Surrogate-model predictions for known or invented materials

Ni3Hf4As8 (P-62m, no. 189)
functional: ML-hybrid DFT (HSE06)
predicted bandgap energy: 0.00 eV

Pr2CoSe4 (Pc)
functional: ML-hybrid DFT (HSE06)
remark: 4f levels left out
predicted bandgap energy: 1.52 eV

NbAlO4 (Cm, no. 8)
functional: ML-hybrid DFT (HSE06)
predicted bandgap energy: 4.53 eV

Te4H8F2O6Pb2S2 (C2/c, no. 15)
functional: ML-hybrid DFT (HSE06)
predicted bandgap energy: 2.83 eV

LaCuSeS (C2/m, no. 12)
functional: ML-hybrid DFT (HSE06)
predicted bandgap energy: 1.84 eV

ZrSO4 (I41/amd)
functional: ML-hybrid DFT (HSE06)
predicted bandgap energy: 4.57 eV

Lu4Cr5WO24 (Cmm2)
functional: ML-hybrid DFT (HSE06)
predicted bandgap energy: 3.58 eV

Bi7As9O24 (P1)
functional: ML-G0W0 with spin-orbit coupling
predicted bandgap energy: 3.96 eV

TaTl3O4 (Pmn21, no. 31)
functional: ML-hybrid DFT (HSE06)
predicted bandgap energy: 3.13 eV

C32H20Co2Br2O8 (C2/m)
functional: ML-hybrid DFT (HSE06)
predicted bandgap energy: 3.24 eV

Co2Ga3Cd3Al7Se20 (P21/c, no. 14)
functional: ML-hybrid DFT (HSE06)
predicted bandgap energy: 2.63 eV

Sc3Tl3InCu3Se18 (C222)
functional: ML-DD-RSH-CAM with spin-orbit coupling
predicted bandgap energy: 1.05 eV

Os2Ag5VZr6O13 (P3m1, no. 156)
functional: ML-hybrid DFT (HSE06)
predicted bandgap energy: 1.17 eV

FrZr2Ti2TlSe8 (P2/m)
functional: ML-hybrid DFT (HSE06)
predicted bandgap energy: 0.41 eV

InGeI3 (R3c, no. 161)
functional: ML-hybrid DFT (HSE06)
predicted bandgap energy: 1.88 eV

Si15H18BrTiO3 (P21)
functional: ML-hybrid DFT (HSE06)
predicted bandgap energy: 2.34 eV

TaRb2TeAsCl8 (P63mc, no. 186)
functional: ML-hybrid DFT (HSE06)
predicted bandgap energy: 2.91 eV

LuBO3 (P31)
functional: ML-hybrid DFT (HSE06)
predicted bandgap energy: 7.06 eV

ordered BaZr0.5Ti0.5S3 (Pc, no. 7)
functional: an ML model of an optimally tuned hybrid with spin-orbit coupling
predicted bandgap energy: 1.23 eV

Be2Te5 (C2/m, no. 12)
functional: ML-HSE06 with spin-orbit coupling
predicted bandgap energy: 0.66 eV

C6H6LaNO8S (P-1, no. 2)
functional: ML-hybrid DFT (HSE06)
predicted bandgap energy: 4.21 eV

PaScRb2Se4 (P2/m, no. 10)
functional: ML-hybrid DFT (HSE06)
predicted bandgap energy: 0.00 eV

BeLiRbTe2 (P2/c, no. 13)
functional: ML-hybrid DFT (HSE06)
predicted bandgap energy: 3.13 eV

C6H22N4O16P4Cd4 (P-1, no. 2)
functional: ML-hybrid DFT (HSE06)
predicted bandgap energy: 5.66 eV